Estimates for ideal, clean interfaces

1. P-3m1 Ti2O (10-10) deposited on P41212 SiO2 (001): ML-estimated r2SCAN+rVV10 (remark: this method failed a lab check: work of separation) work of separation 3.5 J/m²
2. Pm-3m ZrIr3 (111) deposited on I4/mcm TiSb2 (110): ML-estimated r2SCAN+rVV10 work of separation 3.6 J/m²
3. Pmmn Cu3Sn(001) on Pbcn W2C(111): ML-estimated r2SCAN+rVV10 work of separation 3.3 J/m²
4. Fm-3m ScS (100) deposited on Fm-3m NbC (100): ML-estimated r2SCAN+rVV10 work of separation 1.3 J/m²
5. Pm-3m YAg (100) deposited on Pnma TiSi (110): ML-estimated r2SCAN+rVV10 work of separation 2.8 J/m²
6. I4/mmm Hf3Te2 (001) deposited on Fm-3m ThP (100): ML-estimated r2SCAN+rVV10 work of separation 0.7 J/m²
7. P63/mmc Ti2GaN (0001) deposited on I4/mmm Ca4Bi2O (001): ML-estimated r2SCAN+rVV10 (remark: this method failed a lab check: work of separation) work of separation 1.6 J/m²
8. P42/mnm TiO2 (100) deposited on R-3m Ba2PCl (10-14): ML-estimated r2SCAN+rVV10 work of separation 0.9 J/m²
9. Pb (001) bonded to C54-structured TiSi2 (001): ML-estimated r2SCAN+rVV10 (remark: this method has passed no lab check, and failed one on pairs that react) work of separation 1.3 J/m²
10. Fe (110) bonded to B-terminated ReB2 (0001): ML-estimated r2SCAN+rVV10 (remark: this method has passed no lab check, and failed one on pairs that react) work of separation 4.8 J/m²
11. W (110) bonded to Sr-terminated SrHfO3 (101): ML-estimated r2SCAN+rVV10 (remark: this method failed a lab check: a work of adhesion's change between two substrates) work of separation 1.2 J/m²
12. Fd-3m LaMg2 (111) deposited on P-3m1 ZrTe2 (0001): ML-estimated r2SCAN+rVV10 work of separation 1.3 J/m²
13. Pm-3m ScPt (111) deposited on P63/mmc Pm (0001): ML-estimated r2SCAN+rVV10 work of separation 2.8 J/m²
14. Cmcm ScSi(010) on F-43m GaP(110): ML-estimated r2SCAN+rVV10 (remark: this method failed a lab check: work of separation) work of separation 1.6 J/m²